Estimates for ideal, clean interfaces

{"compound": "Pnma Pd3B(001) on P-43m Cu3NbSe4(110)", "method": "ML-predicted r2SCAN+rVV10", "remark": "this method failed a lab check: work of separation", "separation work [J m-2]": 1.32}
{"compound": "cubic CoSi (100)/cubic Rh (100) interface", "method": "ML-predicted r2SCAN+rVV10", "separation work [J m-2]": 4.5}